1. R-3m PdCoO2(01-15) on Pnma Mg2SiO4(100): ML-r²SCAN+rVV10 with HSE06 band edges (remark: this method failed a lab check) electron Schottky barrier 3.6 eV
2. Y2InSn in Amm2, Sn–Y antisite pair, charge: 0: ML-r²SCAN site-exchange energy for two neighboring atoms 3.5 eV
3. Sc2Fe2C2F3 in Pm: ML-r²SCAN+rVV10 plasma frequency 1.6 eV
4. C20H18 in C2, (100) surface: ML-r²SCAN γ_surf 0.0 J m⁻²
5. Zr in P63/mmc, dilute Si solute: ML-r²SCAN enthalpy of solution from the pure element -1.0 eV
6. Y2Se3 in Fddd, (001) surface: ML-r²SCAN CO adsorption energy (r2SCAN) -0.6 eV
7. BaMgNiF6 in P-31c: ML-r²SCAN+U and HSE06 static dielectric constant 7
8. non-crystalline lanthanum hafnium zirconium tellurium oxide (Hf/(La+Hf+Zr+Te) = 0.3, Zr/(La+Hf+Zr+Te) = 0.24, Te/(La+Hf+Zr+Te) = 0.12): ML-r²SCAN (remark: a learned potential made the glass) static k value 21
9. Mo2C (101) (Pbcn)/TiPtGe (110) (F-43m): ML-r²SCAN+rVV10 (remark: this method failed a lab check) work per unit area to separate the interface into two free surfaces 3.8 J m⁻²
10. β-AlIn0.25Ga0.75O3/β-Al1.5Ga0.5O3 heterostructure, strained to β-Al1.25Ga0.75O3 (010): an ML model of a dielectric-dependent hybrid with spin–orbit coupling (remark: this method failed a lab check) CBM of β-Al1.5Ga0.5O3 relative to β-AlIn0.25Ga0.75O3 1.0 eV
11. Sc2GeO5 in P41, N at the O position: ML-r²SCAN with HSE06 band edges (remark: further charges may be stable) (-/0) CTL above the VBM 2.1 eV
12. CuCrIBr3 in P1: ML-r²SCAN+rVV10 mh* 2.7 mₑ